These calculated values have been blurred a little, so none is exact.

Turning to V_Al-mediated Cr_Al diffusion in aluminum (remark: The lowest form has the vacancy as far from the guest as the definition allows, so they may repel, and be kept together only by the definition), the approximate DFT (r2SCAN) maximum saddle-point energy of jumps in which the solute moves amounts to 1.78 eV.
Going by approximate r²SCAN+rVV10 with HSE06 band edges, the conduction band offset (SiSe2 relative to WSe2) for SiSe2(100) on WSe2(0001) should be 0.01 eV.
Approximate r²SCAN+rVV10 predicts the separation work for an YCuS2(101)/hexagonal CdSe(11-20) junction to be about 0.16 J/m2.
The value we adopt for the approximate DFT (r2SCAN) segregation energy from bulk Si0.5Ge0.5 of substitutional P on Ge or Si sites at the Si0.5Ge0.5/Ge(001) interface (sheet concentration of 0.78×10¹⁴ atoms/cm²) (remark: the alloy is an ordered stand-in) is about 0.06 eV.
The approximate hybrid DFT (HSE06) prediction for the segregation energy from bulk Si0.75Ge0.25 of Zn substituting for Ge or Si at the Si0.75Ge0.25/Si(001) heterointerface (sheet concentration of 1.69×10¹⁴ atoms/cm²) (remark: the alloy is an ordered stand-in) is about 0.1 eV.
The table lists the approximate HSE06 + SOC ΔE_seg (bulk reference) for Sb for Si in the film (site 5, with 7 Ti and 1 Ge as neighbours) at a contact of amorphous Ti0.50(Si,Ge)0.50 on Si0.5Ge0.5, sample 21 as about -1.24 eV.
The approximate r²SCAN+rVV10 with HSE06 band edges number for the conduction band offset (BiOCl relative to HfNBr) of a bilayer with BiOCl on top of HfNBr is about -0.68 eV.
Approximate DFT (r2SCAN) puts the charge-state transition level (-3/+1) referenced to the VBM for a titanium monovacancy adjacent to a hydrogen interstitial (V_Ti–H_i) in tetragonal strontium titanate (remark: sensitive to the host's soft mode; the perfect host can distort, which the reference lacks; the host may rearrange around v_Ti–H_i(+1)) at about 0.22 eV.
Approximate HSE06 + SOC | the InAs1−xSbx (x = 0.3125)/In0.375Ga0.625As0.0625Sb0.9375 interface (substrate: InAs0.6875Sb0.3125(001)) (remark: a layer has next to no gap) | conduction band offset (In0.375Ga0.625As0.0625Sb0.9375 relative to InAs0.6875Sb0.3125) | 0.67 eV
Estimated segregation energy from bulk GaN for Be in place of Al or Ga at the interface of Al0.25Ga0.75N on GaN(0001) (0.95×10¹⁴ per cm²) (approximate DFT (r2SCAN)): about 0.1 eV.
Q: What is the approximate hybrid DFT (HSE06) segregation energy from bulk In0.5Ga0.5As for Sc replacing Al, Ga or In at the interface of In0.5Al0.5As grown on (001) In0.5Ga0.5As (sheet concentration of 1.44×10¹⁴ atoms/cm²)? A: about 0.00 eV.
